These calculated values have been blurred a little, so none is exact

At the approximate HSE level, the Zr(Hf)–Sr(Hf) center in monoclinic HfO2 (P21/c, #14) (remark: the host may rearrange around Sr_Hf–Zr_Hf(+1)) shows a (0/1+) CTL above the VBM of 0.48 eV.

According to approximate HSE, the V(O)–V(O) center in θ-Al2O3 (C2/m, #12) (remark: v_O–v_O(+4) has rearranged away from the named sites; v_O–v_O(+4) may not be converged) has a (2+/4+) CTL above the VBM of 2.58 eV.